Calculated results with some random noise added

crystal & symmetry & case & functional & remark & result \\
\hline
LiTaO3 & R3c & gold migration by the interstitial mechanism, rhombohedral, charge +1 & approximate HSE06 & The r2SCAN search in 80 sites also met a path whose top is at only about 1.3 eV & migration barrier (within the (0 0 1) plane) 1.67 eV \\
TiO2 & - & F_O + V_O complex with charge +3, rutile & approximate r2SCAN & The guest and the vacancy have formal charges of one sign, so they may repel, and be kept together only by the definition & energy barrier for diffusion (excluding formation) (in all three dimensions) 1.47 eV \\